Machine-learning estimates, not calculations

[ML-HSE06] monoclinic HfO2 (P21/c), W on Hf's site next to interstitial Be: association energy (W_Hf (q = -1) + Be_i (q = -2) -> (W_Hf–Be_i) (q = -3), > 0 is attractive) = 1.05 eV